These calculated values have been blurred a little, so none is exact

Within approximate HSE06, S on O's site next to interstitial H in m-HfO2 (remark: a level of S_O–H_i may be missing) is found to have a position of the +3/+1 level above the VBM of 1.57 eV.